Values estimated by a neural network:

According to ML-r2SCAN, orthorhombic titanium molybdenum nitride (Ti₃MoN₄) (space group Pmma) has a mean interband ε2 from 800 to 2500 nm of 41.

According to ML-r2SCAN, Ga4GeTeS2 (space group P2/m) has a mean interband ε2 from 800 to 2500 nm of 11.

According to ML-r2SCAN, monoclinic intermetallic SrAgSn₄ (space group P2₁/m) has a mean interband ε2 from 800 to 2500 nm of 63.

At the ML-r2SCAN level, Ti2BCu (space group P4/mmm) shows a mean interband ε2 from 800 to 2500 nm of 31.

At the ML-r2SCAN level, orthorhombic intermetallic BaPtPd₄ (space group Pmma) shows a mean interband ε2 from 800 to 2500 nm of 37.

At the ML-r2SCAN level, monoclinic ruthenium oxide (Ru₂O₃) (space group C2/c) shows a mean interband ε2 from 800 to 2500 nm of 26.

According to ML-r2SCAN, SrAu6Sn2 (space group P4/mmm) has a mean interband ε2 from 800 to 2500 nm of 34.

According to ML-r2SCAN, monoclinic intermetallic BaMg₂Pb₃ (space group Pm) has a mean interband ε2 from 800 to 2500 nm of 26.

At the ML-r2SCAN level, rhombohedral intermetallic Zn₂Y₃Al₂ (space group R3̄m) shows a mean interband ε2 from 800 to 2500 nm of 29.

According to ML-r2SCAN, orthorhombic intermetallic YbAgPt₂ (space group Pnma) has a mean interband ε2 from 800 to 2500 nm of 37.

According to ML-r2SCAN, SrMg3Si2 (space group P6/mmm) has a mean interband ε2 from 800 to 2500 nm of 3.

At the ML-r2SCAN+rVV10 level, tetragonal Sb1 Se2 Sn3 (space group I4/mmm) shows a mean interband ε2 from 800 to 2500 nm of 35.

According to ML-r2SCAN, orthorhombic intermetallic Sr₃Ag₃Ga₈ (space group Immm) has a mean interband ε2 from 800 to 2500 nm of 34.

According to ML-r2SCAN, Sc5NiIr4 (space group P4/mmm) has a mean interband ε2 from 800 to 2500 nm of 51.

At the ML-r2SCAN level, trigonal Ag4 Al1 La5 Mg1 Sn4 (space group P3m1) shows a mean interband ε2 from 800 to 2500 nm of 27.

At the ML-r2SCAN level, hexagonal intermetallic LaAg₄In₆ (space group P6̄m2) shows a mean interband ε2 from 800 to 2500 nm of 66.

According to ML-r2SCAN, orthorhombic intermetallic TiPd₂Zn₁₀ (space group Fmmm) has a mean interband ε2 from 800 to 2500 nm of 50.

According to ML-r2SCAN, orthorhombic intermetallic Sc₂RhIrIn₄ (space group Amm2) has a mean interband ε2 from 800 to 2500 nm of 29.

At the ML-r2SCAN level, Li3Y2Mg4V4Co3 (space group Ima2) shows a mean interband ε2 from 800 to 2500 nm of 40.

At the ML-r2SCAN level, antiperovskite Fe₃ZnN shows a mean interband ε2 from 800 to 2500 nm of 27.

At the ML-r2SCAN level, LaMg2Zn2Sn2 (space group R-3m) shows a mean interband ε2 from 800 to 2500 nm of 28.

At the ML-r2SCAN level, ScPt3Al2 (space group P6/mmm) shows a mean interband ε2 from 800 to 2500 nm of 24.

According to ML-r2SCAN, Y2SnAu (space group Pmc21) has a mean interband ε2 from 800 to 2500 nm of 24.

According to ML-r2SCAN+rVV10, Ta2NbBi6 (space group C2/m) has a mean interband ε2 from 800 to 2500 nm of 34.